tetragonal ErCr₂Pd₄ in I4/mmm, No. 139, (110) slab / ML-RPBE / ΔE_H (RPBE) -0.47 eV
hexagonal CaAu₃ in P6₃/mmc, No. 194, (101̄0) slab / an ML model of the study of adsorption in HSE06 (starting from r²SCAN's structures) / energy of adsorption of NH₃ from the Heyd–Scuseria–Ernzerhof (HSE06) functional -0.75 eV
orthorhombic CuFe₆In₆ in Immm, No. 71, (010) slab / ML-RPBE / ΔE_H (RPBE) -0.43 eV
orthorhombic Lu₂Mo₃O₁₂ in Pbcn, No. 60, (100) slab / an ML model of the study of adsorption in HSE06 (starting from r²SCAN's structures) / energy of adsorption of OH from the Heyd–Scuseria–Ernzerhof (HSE06) functional 2.42 eV
AgPtTe3 in R-3m, (0001) surface / ML-r2SCAN meta-GGA / E_ads(F) from r2SCAN 0.52 eV
tetragonal KGe₂N₂ in I4/mmm, No. 139, (110) slab / ML-RPBE / ΔE_O (RPBE) 0.60 eV
tetragonal CaNd₂VO₆ in P4̄n2, No. 118, (110) slab / ML-RPBE / RPBE Ead(OH) -0.93 eV
hexagonal SrIrSn in P6̄2m, No. 189, (112̄1) slab / ML-RPBE / ΔE_C (RPBE) 2.37 eV
tetragonal TiIr₂O₆ in P4̄2₁m, No. 113, (001) slab / ML-r2SCAN meta-GGA / E_ads(F) from r2SCAN -0.41 eV
orthorhombic Zr₅Ga₃ in Cmmm, No. 65, (221) slab / ML-r2SCAN meta-GGA / r2SCAN Ead(CO) -3.28 eV
La2AsI2 in R-3m, (0001) surface / ML-RPBE / ΔE_O (RPBE) 0.95 eV
orthorhombic Sc₁₂CoB₄Ir₃C₁₂ in Immm, No. 71, (001) slab / ML-r2SCAN meta-GGA / E_ads(S) from r2SCAN -2.10 eV